Surrogate-model predictions for possibly hypothetical materials (not calculations)

Calculations on MgF2(110) covered by Ag(111) with ML-r2SCAN+rVV10 (remark: this method failed a lab check) yield a Young's contact angle of 127 °.
Calculations on KTaO3(110) covered by Os(0001) with ML-r2SCAN+rVV10 (remark: this method failed a lab check) yield a Young's contact angle of 133 °.
With ML-r2SCAN+rVV10, we obtain for La2O3(0001) covered by Rh(111) (remark: this method failed a lab check) a Young's contact angle of 119 °.
Calculations on ReB2(10−10) covered by Zr(0001) with ML-r2SCAN+rVV10 (remark: this method failed a lab check) yield a Young's contact angle of 0 °.